KCaCdBr5 (C2/c)
functional: ML-r2SCAN+rVV10
m_h*: 3.7 m_e

HoTaZnCdO6 (P-1)
functional: ML-DFT (r2SCAN)
m_h*: 2.98 m_e

Sr2Ag2Se3 (C2/m)
functional: ML-r2SCAN+rVV10
m_h*: 0.68 m_e

Rb2Cu2HfTe4 (P42/mcm)
functional: ML-r2SCAN+rVV10
m_h*: 0.81 m_e

LiCd4Si5O14(OH) (P-1)
functional: ML-DFT (r2SCAN)
m_h*: 7.8 m_e

C4H14ZnN2O10As2 (P21)
functional: ML-r2SCAN+rVV10
m_h*: 13.6 m_e

Tl2NiTiO6 (Fdd2)
functional: ML-r2SCAN+U, averaged at 300 K
average effective mass of holes: 3.09 m_e

BiSc3Te6 (P3121)
functional: ML-r2SCAN+rVV10
m_h*: 0.49 m_e

Ga2GeO4 (Ama2)
functional: ML-r2SCAN+U
m_h*: 3.3 m_e

C9H8N2O7 (Fdd2)
functional: ML-r2SCAN+rVV10
m_h*: 10.9 m_e

Cs5Pr5Cd3Hg2S15 (Cmcm)
functional: an ML model of a calculation of effective masses (r2SCAN on HSE06's structure, without spin-orbit coupling)
average effective mass of holes: 2.02 m_e

Cs2BaBe2F8 (R-3m)
functional: ML-DFT (r2SCAN)
m_h*: 15.3 m_e

NbIn5Te2P6H6O26 (Cmce)
functional: ML-DFT (r2SCAN)
m_h*: 8.8 m_e

Cs4KBr5 (Immm)
functional: ML-r2SCAN+rVV10
m_h*: 3.16 m_e

C24H34O2Se2 (P-1)
functional: ML-r2SCAN+rVV10
m_h*: 6.5 m_e

Ba2CePdO6 (C2/m)
functional: ML-DFT (r2SCAN)
m_h*: 2.92 m_e